# Neural-network predictions for known or invented materials

At the ML-r²SCAN level, V$_3$La on a-Al$_2$O$_3$ (remark: a learned potential made the glass; this method failed a lab check) shows an effective work function of 3.37 eV. According to ML-r2SCAN with HSE06 band edges, S on the O site (SO) in trigonal MoO$_2$F$_2$ in P$\bar{3}$, trigonal (in the growth that favours it most) (remark: further charges may be stable) has a formation energy with Fermi level in mid gap of 2.14 eV. At the ML-r²SCAN level, the (112) surface of HfZrIn2Sb2 in P-4m2 shows a surface energy of 0.89 J/m². At the ML-r2SCAN+U and HSE06 level, orthorhombic K$_2$CrH$_5$ in Pnma, orthorhombic shows an electronic permittivity of 2.97.